Learned estimates of DFT results for possibly hypothetical materials (not simulated directly):

compound; symmetry; method; electronic dielectric constant
Mg2TaO4; C2221; ML-r²SCAN; 4.70